Estimates from a network trained on simulations (not simulated directly)

crystal; space group; system; method; remark; result
Fm-3m TbN(100) on P63/mmc MoTe2(0001); -; -; ML-r2SCAN+rVV10 with HSE06 band edges; 4f levels left out; VBO (TbN relative to MoTe2) 0.7 eV
BiI3(01-12)/monoclinic Ga2O3(100) junction; -; -; ML-r2SCAN+rVV10 with HSE06 band edges; -; VBO (BiI3 relative to Ga2O3) 1.6 eV
BaSr2Ga2Au2; Immm; -; ML-r²SCAN; -; bulk modulus K 37 GPa
orthorhombic C10H2N4O8Sr3; P212121; -; ML-HSE06; -; predicted bandgap 4.7 eV
triclinic K2VO6As; P-1; oxygen self-interstitial; ML-r2SCAN with HSE06 band edges; further charges may be stable; (+/0) CTL above the VBM 1.5 eV
C2H16N4O18P2U2; P-1; (01-1) surface, from the bulk band edges; ML-HSE06; -; valence band maximum below the vacuum level 8.5 eV
(1 1 1)-oriented cubic Pt4PmNa surface; F-43m; -; ML-RPBE; -; E_ads(C) from RPBE 2.1 eV
(1 1 1)-oriented orthorhombic In5La3 surface; Cmcm; -; ML-r²SCAN; -; vacuum work function 3.3 eV